## Ra3Cd3Si3Ge5S18 (space group Ama2)
ML-r2SCAN and r2SCAN+rVV10 results
electronic permittivity: 5.42